Estimated by a model fitted to DFT

Calculations on As on Te's site next to B on Cd's site in zinc-blende CdTe [F-43m] with ML-HSE06 yield a pairing energy (positive means attraction) for As_Te (q = -1) + B_Cd (q = +1) ⇌ (As_Te–B_Cd) (q = 0) of 0.48 eV. With surrogate HSE06, we obtain for a complex of a native N interstitial and a Be interstitial defect in wurtzite GaN a pairing energy (positive means attraction) for Be_i (q = +2) + N_i (q = -1) ⇌ (Be_i–N_i) (q = +1) of 2.66 eV. With ML-estimated HSE06, we obtain for Ca on Si's site next to Sb on Si's site in β-Si3N4 [P63/m] (remark: shallow levels aren't counted) a (0/-1) acceptor level above the valence band of 1.4 eV. With surrogate HSE06, we obtain for a complex of a Na interstitial defect and C incorporated on the O sublattice in monoclinic Ga2O3 (remark: shallow levels aren't counted) a (+5/+3) transition level above the valence band of 1.85 eV. Calculations on a complex of Sb incorporated on the Si sublattice and Ba incorporated on the Si sublattice in sinoite (Si2N2O) with ML-predicted HSE06 yield a pairing energy (positive means attraction) for neutral pair from neutral constituents of 3.58 eV. With ML-HSE06, we obtain for C on O's site next to Na on Zr's site in HfZrO4 [Pc] (an ordered alloy) a pairing energy (positive means attraction) for neutral pair from neutral constituents of 7.47 eV. Calculations on a complex of Mn incorporated on the In sublattice and Cu incorporated on the In sublattice in cubic InP [No. 216] with ML-HSE06 (remark: shallow levels aren't counted) yield a (-1/-2) double acceptor level above the valence band of 0.73 eV. With ML-predicted HSE06, we obtain for In_i diffusion in GeO2 [No. 136] (rutile, q=+1) a migration barrier of 0.59 eV.